Estimates for ideal, clean interfaces

estimated r2SCAN+rVV10 gives orthorhombic ScGe(010) on hexagonal CuS(0001) a work of separation (WoS) of 2.17 J/m2. estimated r2SCAN+rVV10 predicts that I41/a AgTcO4(101) on Pnma BiCuS2(001) has a work of separation (WoS) of 0.55 J/m2. estimated r2SCAN+rVV10 predicts that hexagonal Ta2AlC(0001) on rhombohedral MgCN2(01-12) (remark: this method failed a lab check: work of separation) has a work of separation (WoS) of 1.53 J/m2. estimated r2SCAN+rVV10 gives rhombohedral MoS2(0001) on cubic InP(111)A a work of separation (WoS) of 0.32 J/m2. estimated r2SCAN+rVV10 gives P6/mmm NdGa2(10-12) on P-6m2 ZrTe(10-10) a work of separation (WoS) of 1.2 J/m2. estimated r2SCAN+rVV10 gives hexagonal FeSn(0001) on hexagonal Nb5N6(0001) a work of separation (WoS) of 2.43 J/m2. estimated r2SCAN+rVV10 predicts that C2/c CaAl4O7(100) on Fm-3m Be2C(111) has a work of separation (WoS) of 0.94 J/m2. estimated r2SCAN+rVV10 gives hexagonal Ti(10-10) on cubic Ge(100) (remark: this method failed a lab check: work of separation) a work of separation (WoS) of 3.56 J/m2. estimated r2SCAN+rVV10 predicts that Pm-3m TbZn(100) on P4/nmm CaHBr(001) (remark: this method failed a lab check: work of separation) has a work of separation (WoS) of 0.5 J/m2. estimated r2SCAN+rVV10 gives hexagonal Hf5Al3N(10-10) on cubic InSb(110) (remark: this method failed a lab check: work of separation) a work of separation (WoS) of 1.77 J/m2. estimated r2SCAN+rVV10 gives Im-3m Fe(110) on P4/mbm Mo3B2(100) a work of separation (WoS) of 4.89 J/m2. estimated r2SCAN+rVV10 predicts that C2/m Ga4GeO8(20-1) on Pmc21 AlGaN2(010) [wurtzite (10-10)] has a work of separation (WoS) of 1.06 J/m2.